Machine-learning estimates (not simulated directly).

crystal  theory  result
Sr3V2O8(0001) on top of Na2Se(111)  ML-r2SCAN+rVV10 with HSE06 band edges  barrier height for holes going from Sr3V2O8 to Na2Se -2.0 eV
R-3 CaMgC2O6(10-14) on P3221 SiO2(10-11), fit 3  ML-r2SCAN+rVV10 with HSE06 band edges  barrier height for holes going from CaMgC2O6 to SiO2 0.9 eV
Ibam SiS2(100) on I4/mmm K2HgO2(001)  ML-r2SCAN+rVV10 with HSE06 band edges  barrier height for holes going from SiS2 to K2HgO2 -2.7 eV
KO(010) on top of CaMg2Sb2(0001)  ML-r2SCAN+rVV10 with HSE06 band edges  barrier height for holes going from KO to CaMg2Sb2 -2.5 eV